Neural-network predictions for real and hypothetical materials (not calculations):

Compound  Functional  Valence band discontinuity ΔEv (positive if higher in MoS2) [eV]
P63/mmc MoS2(0001) on I4/mmm SrO2(001)  ML-r2SCAN+rVV10 with HSE06 band edges  0.57